1. NdO6Sc2Y (#119): ML-HSE06 high-frequency relative permittivity 4.13
2. C4H8Cl2SrSe2 (#15): ML-r²SCAN+rVV10 and HSE06 high-frequency relative permittivity 3.06
3. BiAl(BO3)2 (P-31c): ML-HSE06 high-frequency relative permittivity 3.74
4. SrCu2HfO4 (P2/c): ML-r2SCAN high-frequency dielectric constant ε_∞ (r2SCAN) 4.61